Estimated by a model fitted to DFT

1. monoclinic ZrO2 (P21/c), nearest-neighbour pair of W substituting for Zr and a single H interstitial: ML-predicted HSE06 fixed-charge binding energy (q = +1) 0.22 eV
2. 3C-SiC, +2 state of Co(C) diffusing via V(C): estimated r2SCAN migration barrier 5.89 eV
3. β-Si3N4, complex of an O_N substitution and interstitial Li: ML-HSE06 (remark: shallow levels aren't counted) transition level above valence band (+2/0) 2.75 eV
4. GaSb (F-43m), F interstitial with charge -1, zinc-blende: estimated r2SCAN kinetic barrier to long-range diffusion 0.93 eV
5. bulk hexagonal BN, nearest-neighbour pair of a vacancy left by a missing B atom and Cl occupying one N site: estimated HSE06 (remark: shallow levels aren't counted) transition level for +1/0 relative to the VBM 2.85 eV
6. zinc-blende BAs, Ga on As's site next to interstitial H: ML-predicted HSE06 binding energy of the -1 complex 1.58 eV
7. Al2O3, Cl in interstitial configuration with charge +3, corundum: estimated HSE06 migration barrier 2.75 eV
8. wurtzite AlN (P63mc), nearest-neighbor pair of carbon on the nitrogen site and arsenic in place of one aluminum atom: ML-predicted HSE06 (remark: shallow levels aren't counted) ε(0/-1) referenced to the valence band edge 3.96 eV
9. wurtzite ZnO, As_O-Sr_Zn complex: ML-HSE06 (remark: shallow levels aren't counted) energy of the +2/+1 transition below the conduction band bottom 2 eV
10. hafnon (HfSiO4), Cl at an O site next to a missing Si atom: ML-estimated HSE06 (remark: shallow levels aren't counted) transition level above valence band (-1/-3) 2.99 eV
11. rhombohedral YOF, Zr on Y moving with a neighbouring V_Y in the -2 charge state: estimated r2SCAN migration enthalpy 3.14 eV
12. zinc-blende GaAs, Se on As's site next to a vacancy of As: estimated HSE06 association energy for Se_As(+1) + v_As(-1) → Se_As–v_As(0) 0.55 eV
13. zinc-blende InP (F-43m), single B atom replacing In and the F_P substitutional defect on neighbouring sites: ML-HSE06 binding energy for E_F pinned at the valence band's top 0.69 eV
14. Cu2O (Pn-3m), Pd migration by the interstitial mechanism, cuprite, charge 0: surrogate r2SCAN long-range migration barrier 0.59 eV
15. diamond-cubic Ge (Fd-3m), Ti_Ge-Cr_i complex: ML-predicted HSE06 E_B (neutral) 0.38 eV
16. β-Ga2O3, S_O substitution paired with tellurium replacing an oxygen atom: ML-predicted HSE06 binding energy of the neutral pair 0.2 eV
17. silicon, La on the Si sublattice next to Au occupying one Si site: estimated HSE06 fixed-charge binding energy for Au_Si(0) + La_Si(0) → Au_Si–La_Si(0) 1.86 eV
18. bulk 2H-MoS2, F_S-Re_Mo pair: surrogate HSE06 (remark: shallow levels aren't counted) position of the +1/0 level above the VBM 0.53 eV
19. hexagonal La2O3 (P-3m1), complex of one N atom in place of a host O atom and the Si-on-O substitution at nearest-neighbour separation: surrogate HSE06 (remark: shallow levels aren't counted) E(+1/-1) − E_VBM 3.37 eV
20. monoclinic HfO2 (P21/c), Cu at a Hf site next to In replacing a Hf atom: ML-HSE06 binding energy (positive if they attract) (Cu_Hf(0) + In_Hf(-1) → Cu_Hf–In_Hf(-1)) 0.64 eV
21. α-quartz SiO2, I occupying one O site paired with substitutional Sc on the Si site at nearest-neighbour distance: ML-estimated HSE06 charge-conserving binding energy for I_O(+1) + Sc_Si(-1) → I_O–Sc_Si(0) 1.98 eV
22. Y2O3 (Ia-3), W atom at an interstitial site in charge state 0, bixbyite: surrogate r2SCAN kinetic barrier to long-range diffusion 2.07 eV
23. garnet YAG, interstitial vanadium diffusion, 2+ charge state: ML-r²SCAN migration barrier 1.14 eV
24. C (Fd-3m), first-neighbour pair formed by substitutional Re on the C site and Be at a site normally held by C: ML-HSE06 (remark: shallow levels aren't counted) energy of the +1/0 transition above the valence band top 2.78 eV